Machine-learning estimates, not calculations

Within estimated r²SCAN+rVV10, the TiAlN2(001) [rock salt (100)]/titanium monoxide (201) interface is found to have a work of separation of 2.67 J/m².

Within estimated r²SCAN+rVV10, the hafnium diboride (0001)/thulium oxyiodide (001) interface (remark: this method failed a lab check: work of separation) is found to have a work of separation of 1.08 J/m².

Within estimated r²SCAN+rVV10, the CuBSe2(101)/cubic zirconia(110) interface is found to have a work of separation of 1.08 J/m².

the cubic tantalum nitride (100)/hexagonal zinc sulfide (0001)A interface was studied in estimated r²SCAN+rVV10 (remark: this method failed a lab check: work of separation), where its work of separation equals 0.79 J/m².

the MgAg(110)/indium(101) interface was studied in estimated r²SCAN+rVV10, where its work of separation equals 1.44 J/m².

Within estimated r²SCAN+rVV10, the molybdenum digermanide (100)/strontium(10-10) interface is found to have a work of separation of 2.14 J/m².

the β-W(111)/zirconium ditelluride (0001) interface was studied in estimated r²SCAN+rVV10, where its work of separation equals 2.23 J/m².

the TaRu(101)/tantalum(111) interface was studied in estimated r²SCAN+rVV10, where its work of separation equals 4.42 J/m².